In place of calculations or measurements, all entries below give a machine-learned model's estimate of what the named method would yield. Some random noise has been added.

Applied to the Se_Ge–S_Si complex in zincblende Si0.5Ge0.5 (an ordered alloy), estimated hybrid DFT (HSE06) gives the binding energy (> 0 is attractive) for neutral defects as 2.03 eV.
Evaluating the separation energy per unit area (after relaxation, impurity kept on the side that minimizes the energy) for the interface between RuAl(110) and YB2(10-11) containing an amount of oxygen equivalent to 0.19 ML (remark: not checked against measurements) with estimated DFT (r2SCAN) gives about 1.90 J/m2.
The work of separation after relaxation that estimated r2SCAN+rVV10 assigns to NiGe(011) coated with Au(111), with sulfur at a dose of 8.4e14 cm^-2 at the boundary (remark: this method has passed no lab check, and failed one on pairs that react) is about 0.9 J/m2.
Next is Rh(111)/ThO2(111) with 1.3e15 atoms/cm² of sulfur between film and substrate (remark: not checked against measurements), where estimated DFT (r2SCAN) puts the work of separation (relaxed, with the impurity staying on whichever surface gives the lower energy) at 0.3 J/m2.
Density functional theory with estimated hybrid DFT (HSE06) puts the overall binding energy for a single C2Mg2V defect in diamond-cubic germanium (Fd3̄m, cubic) (remark: all defects neutral) at about 1.82 eV.
Note that the estimated hybrid DFT (HSE06) association energy for neutral defects (positive = bound) for a Ta_Ge-N_i pair in Ge is 3.2 eV.
At the estimated hybrid DFT (HSE06) level, the binding energy (positive if they attract) (between neutral defects) for Si on N's site next to interstitial Ti in h-BN (P63/mmc) is 3.7 eV.
The binding energy (positive if they attract) (between neutral defects) obtained with estimated hybrid DFT (HSE06) for the complex formed by substitutional platinum on the germanium site and interstitial platinum in zinc-blende GeSi (an ordered alloy) is about 1.6 eV.
The estimated DFT (r2SCAN) result for the work of separation after relaxation of an overlayer of Au(111) on polar orthorhombic hafnia-structured ZrO2(110) with chlorine at a coverage of 0.85 ML at the buried interface (remark: not checked against measurements) is 0.8 J/m2.
Method: estimated r2SCAN+rVV10; property: relaxed separation energy per unit area; structure: Pt(111) on corundum-structured Al2O3(0001) with 1/2 ML of boron between them (remark: this method failed a lab check: a work of adhesion's change between two substrates); value: 2.2 J/m2.
The work of separation (relaxed, with the impurity staying on whichever surface gives the lower energy) for an interface holding chlorine at an areal density of 12.9 nm^-2 between Sc(0001) and TaN-terminated ε-TaN-structured TaN(0001) (remark: this method has passed no lab check, and failed one on pairs that react), according to estimated r2SCAN+rVV10, is 0.7 J/m2.
The relaxed work of separation that estimated r2SCAN+rVV10 assigns to an interface holding 4.5e14 sulfur atoms per square centimetre between Au(111) and TaSi2(10-11) (remark: this method has passed no lab check, and failed one on pairs that react) is 0.78 J/m2.
The binding energy (positive if they attract) (between neutral defects) obtained with estimated hybrid DFT (HSE06) for a defect pair of an interstitial scandium atom and hafnium-site lithium in m-hafnia is 8.9 eV.
